Values estimated by a neural network for real and hypothetical materials

1. Mg9Be3Bi6As2 (space group Cm, #8): ML-r2SCAN average LTC at room temperature excluding isotope scattering, from r2SCAN Boltzmann transport calculations 1.2 W/(m K)